At the ML-DFT-r2SCAN level, CaTiRuGe2 (space group I-4m2) shows a C66 of 66.0 GPa.
According to ML-DFT-r2SCAN, orthorhombic Y4Ga3AgAu3 (space group Cmcm, orthorhombic) has a C66 of 45.2 GPa.
According to ML-DFT-r2SCAN, monoclinic F3Zn2B (space group C2/m, monoclinic) has a C66 of 12.0 GPa.
At the ML-DFT-r2SCAN level, monoclinic Np5ScS6 (space group C2/m, monoclinic) shows a C66 of 48.5 GPa.